Read every value below as a machine-learned estimate of what the stated method would give, not as a calculation or measurement. Some random noise has been added.

The value we adopt for the ML-estimated HSE06 hybrid DFT E_bind for neutral defects (isolated defects minus complex) of the (Ti_i–Zr_i) defect complex in diamond cubic elemental silicon (Fd-3m) is 1.3 eV.
What does ML-estimated HSE06 hybrid DFT give for the binding energy (positive if they attract) (between neutral defects) of the iron-rhenium pair (Fe_{i}–Re_{Si}) in zinc-blende Si0.5Ge0.5 (alloy in an ordered configuration)? about 2.16 eV.
Using ML-estimated HSE06 hybrid DFT, we find that the binding energy (positive if they attract) (between neutral defects) for a silicon vacancy neighboring cobalt on the silicon site in zinc-blende SiGe (F-43m, compositionally ordered alloy) is about 0.7 eV.
The binding energy (positive if they attract) (between neutral defects) for a Li interstitial defect complexed with a Ge vacancy (Li_{i}–V_{Ge}) in zinc-blende Si0.5Ge0.5 (ordered alloy), according to ML-estimated HSE06 hybrid DFT, is about 0.6 eV.
Note on Li_{Ge}-Nᵢ in α-germanium: binding energy of the complex for neutral defects (positive means attraction) with ML-estimated HSE06 hybrid DFT is 1.8 eV.
